Surrogate-model predictions

Formula	Space group	Case	Functional	Result
C	Fd-3m	single Co atom replacing C with S at a site normally held by C as its nearest neighbour	ML-estimated HSE06	binding energy (positive if they attract) (Co_C(-1) + S_C(+1) → Co_C–S_C(0)) 2.74 eV
monoclinic HfO2	-	first-neighbour pair formed by a vacancy on the O sublattice and the As_O substitutional defect	surrogate HSE06	defect-pair binding energy for As_O(-1) + v_O(+1) → As_O–v_O(0) 1.25 eV
silicon	-	S on Si's site next to interstitial Co	ML-HSE06	binding energy evaluated at the conduction band's bottom 0.98 eV
zinc-blende GaAs	-	nearest-neighbor pair of substitutional Si on the As sublattice and Se on the As site	ML-HSE06	energy gain upon Se_As(+1) + Si_As(-1) → Se_As–Si_As(0) 0.28 eV
α-quartz SiO2	-	one C atom in place of a host Si atom paired with interstitial Be at nearest-neighbour distance	ML-predicted HSE06	pair binding energy at total charge +2 0.95 eV
zinc-blende CdTe	F-43m	Br on Te's site next to interstitial C	estimated HSE06	binding energy in the neutral charge state 0.49 eV
monoclinic ZrO2	-	complex of a N atom occupying an O site and P in place of one Zr atom	surrogate HSE06	binding energy (positive if they attract) (N_O(+3) + P_Zr(+1) → N_O–P_Zr(+4)) 1.78 eV
β-Si3N4	-	Zr at a site normally held by Si as a nearest neighbour of a single La atom replacing Si	surrogate HSE06	pair binding energy at total charge +1 0.51 eV
2H-AlN	-	gallium atom occupying an aluminum site paired with a manganese atom occupying an aluminum site	ML-predicted HSE06	pair binding energy at total charge 0 0.01 eV
orthorhombic Si2N2O	-	Lu on Si's site next to P on Si's site	ML-predicted HSE06	binding energy with the Fermi level at the conduction band's bottom -0.98 eV
monoclinic Ga2O3	-	single Mo atom replacing Ga adjacent to Be at a site normally held by Ga	ML-predicted HSE06	binding energy (positive if they attract) (Be_Ga(-1) + Mo_Ga(+2) → Be_Ga–Mo_Ga(+1)) 0.97 eV
2H-WS2	P63/mmc	Re on W's site next to interstitial N	ML-predicted HSE06	binding energy (positive if they attract) (between neutral defects) 1.1 eV
bulk hexagonal BN	-	interstitial Li next to an O interstitial	estimated HSE06	fixed-charge binding energy (q = -1) 3.41 eV
rhombohedral LaAlO3	R-3c	nearest-neighbor pair of a H_i interstitial and Ag at a La site	surrogate HSE06	association energy for Ag_La(-2) + H_i(-1) → Ag_La–H_i(-3) 0.1 eV
zinc-blende SiGe	F-43m	N at an interstitial site next to one B atom in place of a host Si atom, an ordered alloy	ML-predicted HSE06	binding energy (positive if they attract) (between neutral defects) 1.12 eV
rock-salt MgO	-	complex of a single La atom replacing Mg and interstitial H at nearest-neighbour separation	ML-predicted HSE06	binding energy (positive if they attract) (La_Mg(+1) + H_i(+1) → La_Mg–H_i(+2)) -0.36 eV